Estimates for ideal, clean interfaces

[estimated r2SCAN+rVV10] P-4m2 AlGaAs2(100) [zincblende (110)] on I41/a BaMoO4(001): work of separation = 0.86 J m⁻²
[estimated r2SCAN+rVV10] Pnma ZrPtGe(100) on I-42m Cu2ZnGeSe4(001) (remark: this method failed a lab check: work of separation): work of separation = 2.67 J m⁻²
[estimated r2SCAN+rVV10] Ir(001)/Nb2O5(110) (B-type pentoxide type) interface (remark: this method failed a lab check: a work of adhesion's change between two substrates): work of separation = 1.39 J m⁻²
[estimated r2SCAN+rVV10] P21/c Ca3WO6(010) on Pnma CaZrO3(100): work of separation = 2.69 J m⁻²
[estimated r2SCAN+rVV10] tetragonal Cr5B3(001) deposited on hexagonal MoS2(0001) (remark: this method failed a lab check: work of separation): work of separation = 2.43 J m⁻²
[estimated r2SCAN+rVV10] Pm-3m CsPbCl3(100) on R-3m CaCN2(11-20): work of separation = 0.78 J m⁻²
[estimated r2SCAN+rVV10] hexagonal PtSn(10-10) deposited on trirutile Bi2MgO6(110) (remark: this method failed a lab check: work of separation): work of separation = 2.56 J m⁻²
[estimated r2SCAN+rVV10] Ce(001) on Si-ended W5Si3(110) (W5Si3 structure) (remark: this method has passed no lab check, and failed one on pairs that react): work of separation = 2.92 J m⁻²
[estimated r2SCAN+rVV10] hexagonal MoC(10-10) deposited on cubic LaRu2(111): work of separation = 3.7 J m⁻²
[estimated r2SCAN+rVV10] TaN(10-11) [P-62m] deposited on tetragonal BaSrTi2O6(100) [perovskite (110)] (remark: this method failed a lab check: work of separation): work of separation = 2.09 J m⁻²
[estimated r2SCAN+rVV10] tetragonal Pd4Se(001) deposited on rhombohedral NaNO3(10-11) (remark: this method failed a lab check: work of separation): work of separation = 0.66 J m⁻²
[estimated r2SCAN+rVV10] Pmn21 Ag3PS4(100) on P3121 BeF2(10-11): work of separation = 0.44 J m⁻²
[estimated r2SCAN+rVV10] V(110)/KBr(110) (rock salt type) interface (remark: this method failed a lab check: a work of adhesion's change between two substrates): work of separation = 0.56 J m⁻²
[estimated r2SCAN+rVV10] trigonal GaPO4(10-10) deposited on hexagonal MoS2(0001): work of separation = 0.21 J m⁻²
[estimated r2SCAN+rVV10] orthorhombic Si2N2O(010) deposited on tetragonal FeF2(001): work of separation = 2.4 J m⁻²
[estimated r2SCAN+rVV10] cubic CdTe(110) deposited on orthorhombic Ag3PS4(100): work of separation = 0.54 J m⁻²
[estimated r2SCAN+rVV10] tetragonal Sn(100) deposited on orthorhombic AuSn4(001): work of separation = 1.01 J m⁻²
[estimated r2SCAN+rVV10] cubic Na2S(111) deposited on cubic BP(110): work of separation = 0.38 J m⁻²
[estimated r2SCAN+rVV10] cubic TbHg(100) deposited on β-Mo2N(100): work of separation = 3.12 J m⁻²
[estimated r2SCAN+rVV10] A15 Nb3Au(110) deposited on stannite Ag2ZnSnS4(001) (remark: this method failed a lab check: work of separation): work of separation = 2.81 J m⁻²
[estimated r2SCAN+rVV10] hexagonal Na3Sb(0001) deposited on monoclinic ZnSiO3(100): work of separation = 1.69 J m⁻²
[estimated r2SCAN+rVV10] cubic ScSe(100) deposited on bcc Na(100): work of separation = 0.44 J m⁻²
[estimated r2SCAN+rVV10] tetragonal Pd4Se(110) deposited on hexagonal LiPd(10-10): work of separation = 2.88 J m⁻²
[estimated r2SCAN+rVV10] body-centered tetragonal In(101) deposited on hexagonal Ni3N(11-21): work of separation = 2.64 J m⁻²
[estimated r2SCAN+rVV10] orthorhombic Y4C5(010) deposited on hexagonal CdS(11-20) (remark: this method failed a lab check: work of separation): work of separation = 1.8 J m⁻²
[estimated r2SCAN+rVV10] WC-type MoP(10-10) deposited on fcc Al(100): work of separation = 2.12 J m⁻²
[estimated r2SCAN+rVV10] Fd-3m MgAl2O4(110) on Fm-3m PbS(110): work of separation = 0.91 J m⁻²
[estimated r2SCAN+rVV10] Fd-3m ZrMo2(100) on I-4 Cu2ZnSnS4(100) (remark: this method failed a lab check: work of separation): work of separation = 3.76 J m⁻²
[estimated r2SCAN+rVV10] I4/mcm Ta5Si3(101) on I4/mcm CuAl2(110): work of separation = 3.46 J m⁻²
[estimated r2SCAN+rVV10] fcc Al(110) deposited on rhombohedral Ge4As2Te7(0001) (remark: this method failed a lab check: work of separation): work of separation = 0.61 J m⁻²
[estimated r2SCAN+rVV10] TiSi2(021) [Cmcm] deposited on CrB-type TaB(010): work of separation = 4.52 J m⁻²
[estimated r2SCAN+rVV10] hexagonal SrIn2P2(10-10) deposited on half-Heusler VFeSb(110): work of separation = 1.54 J m⁻²